# Output of a DFT surrogate for real and hypothetical materials (not calculations)

1. V₂MnSi (Ama2): ML-DFT (r2SCAN) interband ε2 (1.5 eV) 37
2. RbCuH₂ (Fddd): ML-DFT (r2SCAN) distance to the next valence band 0.02 eV